Predictions of a model fitted to DFT for materials that may not exist.

| compound | symmetry | system | theory | specific surface energy [J m⁻²] |
|---|---|---|---|---|
| Sc4AgCd3 | P4/mmm | (118) surface | ML-r²SCAN | 1.3 |